Surrogate-model predictions

estimated DFT-HSE06 run on 4H-SiC, W-Li pair (W_C–Liᵢ) finished: binding energy (positive if they attract) (W_C(0) + Li_i(+1) → W_C–Li_i(+1)) = 0.78 eV